Predictions of a model fitted to DFT for possibly hypothetical materials

ML-r2SCAN and r2SCAN+rVV10 run on BiOI (bismuthyl iodide) (P4/nmm) finished: reflectivity below the band gap = 0.203
ML-r2SCAN and r2SCAN+rVV10 run on TlGeTe3 (R-3) finished: reflectivity below the band gap = 0.351
ML-DFT-HSE06 run on EuSiBO5 (P3_1) finished: reflectivity below the band gap = 0.081
ML-DFT-r2SCAN run on Ca4Nb2O9 (P-1) finished: reflectivity below the band gap = 0.117
ML-DFT-r2SCAN run on SrSeO4 (strontium selenate) (Pbcn) finished: reflectivity below the band gap = 0.0634
ML-DFT-HSE06 run on NaSr3NbO6 (R-3c) finished: reflectivity below the band gap = 0.096
ML-DFT-r2SCAN run on Li2Lu2Ge3TeS12 (P2_1) finished: reflectivity below the band gap = 0.179
ML-DFT-HSE06 run on HfSnO4 (Cmmm) finished: reflectivity below the band gap = 0.111